Surrogate-model predictions

| compound | space group | system | functional | remark | result |
|---|---|---|---|---|---|
| indium gallium zinc oxide | P2/m, No. 10 | substitutional As on the Ga site complexed with the O vacancy (AsGa–VO), alloy with ordered site occupancy | estimated hybrid DFT (HSE06) | shallow levels aren't counted | (0/+) defect level above the top of the valence band 2.85 eV |
| beta-gallia | C2/m, No. 12 | substitutional Te on the O site complexed with a N interstitial defect (Te_O–N_i) | ML-hybrid DFT (HSE06) | shallow levels aren't counted | (3+/5+) defect level above the top of the valence band 0.64 eV |
| 4H-carborundum | P63mc, No. 186 | substitutional In on the Si site complexed with the C vacancy (InSi–VC) | estimated hybrid DFT (HSE06) | - | binding energy Eb ((In_Si-V_C)× formed from In_Si′ + V_C•, positive if bound) 2.35 eV |
| wurtzite gallium(III) nitride | - | substitutional Be on the Ga site complexed with the Ga self-interstitial (Be_Ga–Ga_i) | ML-estimated hybrid DFT (HSE06) | - | binding energy Eb ((Be_Ga-Ga_i)•• formed from Be_Ga′ + Ga_i•••, positive if bound) 4.18 eV |
| zinc-blende ZnS | F-43m | Ge on Zn's site next to Mg on Zn's site | ML-predicted hybrid DFT (HSE06) | - | binding energy Eb ((Ge_Zn-Mg_Zn)× formed from Ge_Zn× + Mg_Zn×, positive if bound) 0.15 eV |
| zinc-blende SiGe | F-43m | I on Si's site next to Se on Si's site, an ordered alloy | ML-predicted hybrid DFT (HSE06) | - | binding energy Eb ((I_Si-Se_Si)•• formed from I_Si• + Se_Si•, positive if bound) 0.09 eV |
| anatase titania | - | substitutional Si on the Ti site complexed with a N interstitial defect (Si_Ti–N_i) | ML-hybrid DFT (HSE06) | shallow levels aren't counted | (0/+) defect level above the top of the valence band 2.49 eV |
| cubic indium sesquioxide | - | substitutional Cu on the In site complexed with a F interstitial defect (Cu_In–F_i) | ML-estimated hybrid DFT (HSE06) | - | binding energy Eb ((Cu_In-F_i)• formed from Cu_In• + F_i×, positive if bound) 0.44 eV |